Machine-learning estimates, not calculations

Calculations on I4/mcm SrS2(100) on P-3m1 La2O2S(01-11) with ML-predicted r2SCAN+rVV10 yield a work of separation (WoS) of 0.7 J/m2. With ML-predicted r2SCAN+rVV10, we obtain for the AlPO$_{4}$(10$\bar{1}$2)–Pt$_{3}$Sn(111) interface (remark: this method failed a lab check: a work of adhesion's change between two substrates) an interfacial cleavage energy of 0.7 J/m2. With ML-predicted r2SCAN+rVV10, we obtain for B2 YbIn(100)/MgCu2-type ScNi$_{2}$(100) a work of separation (WoS) of 2.8 J/m2. With ML-predicted r2SCAN+rVV10, we obtain for hexagonal MoN(11$\bar{2}$0)/hexagonal AlN(11$\bar{2}$0) (remark: this method failed a lab check: work of separation) a work of separation (WoS) of 3 J/m2. With ML-predicted r2SCAN+rVV10, we obtain for hexagonal Mg(10$\bar{1}$1)/chalcopyrite AgGaTe$_{2}$(110) (remark: this method failed a lab check: work of separation) a work of separation (WoS) of 1 J/m2. With ML-predicted r2SCAN+rVV10, we obtain for Fm-3m NaF(100) on Fm-3m RbI(100) a work of separation (WoS) of 0.2 J/m2. Calculations on hexagonal Mg(10$\bar{1}$0)/hexagonal MnTe(0001) with ML-predicted r2SCAN+rVV10 (remark: this method failed a lab check: work of separation) yield a work of separation (WoS) of 0.8 J/m2. Calculations on Y(0001) on CoSi2(110) (fluorite structure) with ML-predicted r2SCAN+rVV10 (remark: this method has passed no lab check, and failed one on pairs that react) yield an interfacial cleavage energy of 3.3 J/m2. With ML-predicted r2SCAN+rVV10, we obtain for orthorhombic AgCuS(010)/cubic Li$_{2}$S(110) a work of separation (WoS) of 0.6 J/m2. With ML-predicted r2SCAN+rVV10, we obtain for cubic Mo$_{3}$Ge(100)/cubic CsPbBr$_{3}$(110) (remark: this method failed a lab check: work of separation) a work of separation (WoS) of 1.2 J/m2. Calculations on rhombohedral RbDyS$_{2}$(0001)/rhombohedral KDyS$_{2}$(0001) with ML-predicted r2SCAN+rVV10 yield a work of separation (WoS) of 1.2 J/m2. With ML-predicted r2SCAN+rVV10, we obtain for rhombohedral Bi$_{2}$Se$_{3}$(0001)/rhombohedral KLaO$_{2}$(10$\bar{1}$4) a work of separation (WoS) of 0.4 J/m2. With ML-predicted r2SCAN+rVV10, we obtain for tetragonal Ti$_{5}$Se$_{4}$(100)/rhombohedral HgIn(10$\bar{1}$4) a work of separation (WoS) of 1.1 J/m2. Calculations on P213 PdGa(100) on I4/mmm In(110) with ML-predicted r2SCAN+rVV10 yield a work of separation (WoS) of 1.7 J/m2. Calculations on orthorhombic ZrSi(010)/TiAl3-type NbGa$_{3}$(101) with ML-predicted r2SCAN+rVV10 yield a work of separation (WoS) of 2.8 J/m2. With ML-predicted r2SCAN+rVV10, we obtain for CsCl-type TiTc(110)/orthorhombic ZnCl$_{2}$(010) (remark: this method failed a lab check: work of separation) a work of separation (WoS) of 1.5 J/m2.